Machine-learning estimates, not calculations

Crystal	Theory	Remark	Separation work [J m⁻²]
LaCu2(10-10)/WSe2(0001) interface	ML-predicted r2SCAN+rVV10	this method failed a lab check: work of separation	1
Ni2Si(100)/Be(10-11) interface	ML-predicted r2SCAN+rVV10	-	3.8
Pm-3m RuAl(100) on P63/mmc Tm(0001)	ML-predicted r2SCAN+rVV10	-	5.1
ZrW2(111)/NbIr3(111) interface	ML-predicted r2SCAN+rVV10	-	6